Estimates, from a fitted model

# ML-estimated polycrystalline bulk modulus [gigapascals]; ML-estimated room-temperature thermal conductivity [W/(m K)]; ML-estimated heat of formation [eV/atom]; ML-estimated melting point [K]; ML-estimated atomic volume [Å³]
Ga3KCs2H12 9.8 1.62 -0.24 500 18.00
ZnSiSb2 59 12.8 -0.06 940 27.0
PrFe3O6 154 4.32 -2.2 1800 12.04
MnNi1.65Pd0.1Sb (space group No. 225) 118 16.0 -0.31 1300 14.33
rubidium hexabromoplatinate(IV) (Rb2PtBr6) 13.9 0.65 -1.2 800 31.6
Rb3Y2Cl9 17.4 0.98 -2.5 1000 30.9
Co2Te4O11 43.4 2.19 -1.2 1100 14.23
WMnCeBrO6 70 2.02 -2.5 1500 15.42
Ni2TeS4 61 5.4 -0.34 990 17.92
NiZnAs 113 21.7 -0.32 1100 14.65
ReCoRuN 313 21.4 -0.09 1700 11.43
BiV2LuO8 (space group No. 141) 124 2.85 -2.5 1600 13.59
Ba1.95Sr0.05N 20.8 2.48 -0.61 1000 35.5
scandium(III) iodide (ScI3) 13.9 1.24 -1.4 1000 38.3
AsPbI2Br3 13.5 0.342 -0.51 520 35.9
Ga0.2156In0.3234P3Te4 29.5 1.26 -0.06 740 28.1
MoMnLi2BaO5 91 2.74 -2.4 1500 12.08
CaGe4(CoO4)3 188 3.25 -1.9 1600 10.35
Tb8Zr9Se6N16 131 4.59 -2.0 2400 16.32
GdMg2O5 137 3.99 -2.8 1900 11.36
Ba2ZnSeO6 116 2.39 -2.2 1500 13.52
AlRh3 222 28.8 -0.52 1800 13.70
KGeHO3 39.4 2.20 -1.8 920 14.01
WGa2 (space group No. 180) 166 11.9 -0.02 1500 15.32